According to ML-r²SCAN, the (01-18) surface of Ni5Pt6 (R-3m, #166) has a workfunction of 5.13 eV.
At the ML-HSE06 + spin-orbit coupling level, In0.0625Al0.1875Ga0.75P/AlP on AlP(001) (remark: this method failed a lab check) shows a conduction band offset of AlP with respect to In0.0625Al0.1875Ga0.75P of -0.47 eV.
According to an ML model of a learned potential, amorphous Si20.8Y13.6Sc1.4O64.2 has a mass density (ρ) of 3.48 g/cm3.
According to ML-r²SCAN+rVV10 with HSE06 band edges, a film of orthorhombic bismuth oxysulfide (011) on lithium bismuthate (0001) (R-3) has a valence band offset of Bi2O2S with respect to LiBiO3 of 2.30 eV.
According to ML-HSE06, Li2SnCl6 (R-3) has an estimated Eg of 4.37 eV.
At the ML-r²SCAN level, NbNi15Sb4 (C2/m, #12) shows a G of 72 GPa.
According to ML-HSE06 + spin-orbit coupling, In0.625Al0.375As/In0.6875Ga0.3125As0.5P0.5 on InP(001) (remark: this method failed a lab check) has a valence band offset of In0.625Al0.375As with respect to In0.6875Ga0.3125As0.5P0.5 of 0.02 eV.
At the ML-r²SCAN level, fluorine in copper at 450 K shows a Gibbs free energy of grain boundary segregation of -0.99 eV.
According to ML-r²SCAN, amorphous Y27.6Ba15.5O56.9 (remark: a learned potential made the glass) has a DC dielectric constant of 17.1.
At the ML-r²SCAN level, CaZrGeO5 (P-1) shows an εs of 18.0.
According to ML-r²SCAN with hybrid band edges, amorphous Nb0.9Hf0.1O2.45 on SiGe3 (remark: a learned potential made the glass; this method failed a lab check) has a conduction band discontinuity (Nb0.9Hf0.1O2.45 relative to SiGe3) of 0.72 eV.
At the ML-r²SCAN level, HfSnGe2 (P4/nmm, #129) shows a plasma frequency of 4.48 eV.
According to ML-r²SCAN+rVV10, trigonal selenium(10-10) covered by trigonal palladium ditelluride (0001) (remark: this method failed a lab check) has a W_sep of 0.30 J m⁻².
According to ML-r²SCAN, the (010) surface of BiBrF2 (Ama2, #40) has an ionization potential of 7.78 eV.
At the ML-HSE06 level, Cs2HBr (Pnma, #62) shows an estimated Eg of 4.26 eV.
According to ML-r²SCAN, MgAgPtSi (F-43m, #216) has a plasma frequency of 6.54 eV.
At the ML-r²SCAN level, Cd2SeTe(001) contacted by trinickel boride shows an interfacial energy of 1.31 J m⁻².
According to ML-r²SCAN+D3, amorphous SiSbTeSe (atomic ratio Si:Sb:Te:Se = 14:44:22:20) (remark: a learned potential made the glass) has a ΔEf of -0.03 eV atom⁻¹.
At the ML-r²SCAN level, Fr2CsScF6 (Fm-3m, #225) shows a conduction-band effective mass of 0.43 m_0.
At the ML-r²SCAN level, crystalline MoHfC2 on amorphous alumina (remark: a learned potential made the glass) shows an unrelaxed Wad of 1.38 J m⁻².
According to ML-r²SCAN+rVV10, bilayer Ge2Te3 (remark: this method failed a lab check) has a work of separation W_sep of 0.309 J m⁻².
At the ML-r²SCAN level, Sr8Ru3Cr8 (C2/m, #12) shows an estimated Eg of 0.00 eV.
At the ML-r²SCAN level, the (221) surface of Mg3AlN (Pm-3m, #221) shows a workfunction of 3.59 eV.
At the ML-r²SCAN level, InSnTaO6 (P-3m1, #164) shows a mh* of 3.01 m_0.